TbN(100) covered by PdCoO₂(0001) by ML-r²SCAN+rVV10 (remark: this method failed a lab check) → ideal work of separation 2.98 J m⁻²
monoclinic In₅Sn₆ in C2/m, (203̄) facet by ML-DFT-r2SCAN → E_ads(F) from r2SCAN -0.67 eV
SrZn2Ge2 in P4/nmm by ML-DFT-r2SCAN → bulk modulus B 64 GPa
Pr2Ti3O9 in Imma by ML-DFT-r2SCAN → formation enthalpy -3.51 eV per atom
NaYAt6Pb in R3c by ML-DFT-HSE06 → predicted electronic band gap 2.88 eV
P in Co at 600 K by ML-DFT-r2SCAN → free energy change per solute atom on segregation from the bulk to grain boundaries -0.87 eV
Na₂Se(111) with an AuSn(101̄1) overlayer by ML-r²SCAN+rVV10 with HSE06 band edges (remark: this method failed a lab check) → n-type Schottky barrier height 1.10 eV
hexagonal La₂Rh₉B₆ in P6/mmm by ML-DFT-r2SCAN → bulk modulus B 215 GPa
Te-Se-Si-As glass (24 at.% Se, 18 at.% Si and 15 at.% As, balance Te) by ML-r²SCAN+D3 (remark: a learned potential made the glass) → formation energy per atom (ΔE_f) -0.06 eV per atom
ErAu₂ contact on N-terminated diamond(001) by ML-r²SCAN with HSE06 band edges (remark: this method failed a lab check; 4f levels left out) → n-type Schottky barrier height 3.43 eV
Ni₅Ge₃(100) covered by Ar(100) by ML-r²SCAN+rVV10 (remark: this method failed a lab check) → ideal work of separation 0.18 J m⁻²
monoclinic Lu₂Si₂O₇ in P2₁/c, (010) facet by ML-DFT-r2SCAN → γ_surf 1.19 J m⁻²
cubic Mg₄RhPt₆As₆ in Im3̄m by ML-DFT-r2SCAN → modulus of rigidity (G) 37.1 GPa
BAs(110) covered by A15 W(100) by ML-r²SCAN+rVV10 (remark: this method failed a lab check) → ideal work of separation 3.49 J m⁻²
monoclinic CdZnSe₂ in Cm, Ho_Cd, defect formation energy minimized over growth conditions by ML-r²SCAN+rVV10 with HSE06 band edges (remark: further charges may be stable) → defect formation energy with E_F halfway between the VBM and CBM 0.73 eV
In₀.₃₁₂₅Ga₀.₆₈₇₅As/Al₀.₀₆₂₅Ga₀.₉₃₇₅Sb heterostructure (substrate: InP(001)) by ML-HSE06 with spin–orbit coupling (remark: this method failed a lab check) → band offset VBM(In₀.₃₁₂₅Ga₀.₆₈₇₅As) − VBM(Al₀.₀₆₂₅Ga₀.₉₃₇₅Sb) -0.73 eV
Se-S-Ge-Al glass (23 at.% S, 13 at.% Ge and 9 at.% Al, balance Se) by an ML model of a learned potential → mass density 3.49 g/cm3
PbZr₀.₂₅Ti₀.₇₅O₃/PbHf₀.₂₅Ti₀.₇₅O₃ heterostructure (substrate: SrHf₀.₇₅Sn₀.₂₅O₃(001)) by an ML model of a dielectric-dependent hybrid with spin–orbit coupling (remark: this method failed a lab check) → band offset VBM(PbZr₀.₂₅Ti₀.₇₅O₃) − VBM(PbHf₀.₂₅Ti₀.₇₅O₃) -0.02 eV
Se-Te-Si-Ga-Ge glass (30 at.% Te, 21 at.% Si, 10 at.% Ga and 8 at.% Ge, balance Se) by ML-r²SCAN+D3 (remark: a learned potential made the glass) → predicted band gap (tail states excluded) 1.52 eV
AuIn5Se7 in P21/m, (10-2) surface by ML-r²SCAN+rVV10 → γ_surf 0.39 J m⁻²
monoclinic Cs₃NaYAmCl₉ in P2₁ by ML-DFT-HSE06 → predicted electronic band gap 2.45 eV
tetragonal Zn₁₆BiSn₇Si₈P₃₂ in P4̄ by ML-DFT-r2SCAN → r2SCAN high-frequency relative permittivity 11.0
monoclinic Si₂Te₂RuRh in P2₁/c, I_Te by ML-r²SCAN with HSE06 band edges (remark: further charges may be stable) → (0/1+) charge transition level above the VBM 0.75 eV
cubic Al₇Ga₂As₅P₄ in P4̄3m, Al diffusing interstitially, ion charge: 3, path: the easiest by ML-r²SCAN on a learned potential's paths → migration energy barrier 1.32 eV
β-Al₁.₅Ga₀.₅O₃/β-Ga₂O₃ heterostructure (substrate: β-AlGaO₃(2̄01)) by an ML model of a dielectric-dependent hybrid with spin–orbit coupling (remark: this method failed a lab check) → band offset VBM(β-Al₁.₅Ga₀.₅O₃) − VBM(β-Ga₂O₃) -0.41 eV
SrTe(100) with a Ba₃P₂O₈(0001) overlayer by ML-r²SCAN+rVV10 with HSE06 band edges → band offset VBM(Ba₃P₂O₈) − VBM(SrTe) -2.54 eV
tetragonal Co₄Ni₄Cu in I4/mmm by ML-PBEsol with spin–orbit coupling → intrinsic resistivity at 300 K 2.81 uOhm cm
hexagonal Ca₇YIn₂Si₁₄Pd₃₆ in P6₃/mmc, V_Ca[0], Ca-rich regime by ML-DFT-r2SCAN → ΔE_f 3.17 eV
CdSe/AlSb heterostructure (substrate: ZnTe(001)) by ML-HSE06 with spin–orbit coupling (remark: this method failed a lab check) → band offset VBM(CdSe) − VBM(AlSb) -1.21 eV
1L-α-In₂Se₃ (tetrahedral In down) supported on graphite by ML-r²SCAN+rVV10 with HSE06 band edges (remark: this method failed a lab check) → n-type Schottky barrier height 0.54 eV
trigonal Ba₂SCl₂ in P3̄m1 by ML-r²SCAN+rVV10 → CBM effective mass 0.69 m_e
CdSnP₂(110) covered by Bi(0001) by ML-r²SCAN+rVV10 (remark: this method failed a lab check) → ideal work of separation 0.48 J m⁻²